Output of a DFT surrogate for materials that may not exist (not calculations).

When NdSc3Zr4O14 [R-3m, No. 166] is calculated with ML-HSE (remark: 4f levels left out), the predicted band gap is 4.16 eV. We ran ML-r²SCAN+rVV10 on Ba2Nb5O9 (001) (P4/mmm) deposited on Y2SiO5 (20-1) (C2/c) (remark: this method failed a lab check) and found that its work of separation is 1.28 J/m². We ran ML-r²SCAN on ordered Sb2Te1.5S1.5 [R3m, No. 160] and found that its hole mass is 0.34 m_e. We ran ML-r²SCAN on Y4AlSi4TeS [P4/mmm, No. 123] and found that its bulk modulus is 82 GPa. When Mg4AlPSe4 [Cmc21] is calculated with ML-HSE, the predicted band gap is 3.22 eV. When MoGe2 (001) (Pnma) deposited on ZnS (110) (F-43m) is calculated with ML-r²SCAN+rVV10 (remark: this method failed a lab check), the work of separation is 1.33 J/m². When LuTcO2(O2) [Cm] is calculated with ML-r²SCAN (remark: without LO-TO splitting), the top optical phonon is 798 cm-1. When Rh3IrZn [C2/m, No. 12] is calculated with ML-r²SCAN, the plasma frequency is 3.73 eV. We ran ML-r²SCAN with hybrid band edges on amorphous NbHfN3 on GaN (remark: a learned potential made the glass; this method failed a lab check) and found that its electron barrier is 0.01 eV. When an In (101) contact to 1L ZrS2 is calculated with ML-r²SCAN+rVV10, the unrelaxed work of separation is 0.57 J/m². We ran an ML model of a dielectric-dependent hybrid + spin-orbit coupling on the β-In0.25Al0.75GaO3/β-Al0.75In0.5Ga0.75O3 interface on β-Al0.5Ga1.5O3(010) (remark: this method failed a lab check) and found that its hole barrier from the first layer into the second is -0.04 eV. We ran ML-HSE on the (010) surface of MnHfO4 [P21/c] (from the bulk band edges) and found that its ionization energy is 8.46 eV. When the CuI (110) (F-43m)/Bi2Te3 (0001) (R-3m) interface, lattice match 2 is calculated with ML-r²SCAN+rVV10 with HSE06 band edges, the valence offset (film less substrate) is 0.23 eV. When Sc3Al7C8 [R-3m, No. 166] is calculated with ML-r²SCAN, the shear modulus is 129 GPa. We ran ML-r²SCAN on Zr3Al(411) surface [I4/mmm, No. 139] and found that its work function is 3.73 eV. When R-3c Zr3O(0001) on R-3m Bi2GeTe4(0001) is calculated with ML-r²SCAN+rVV10 (remark: this method failed a lab check), the work of separation is 2.25 J/m².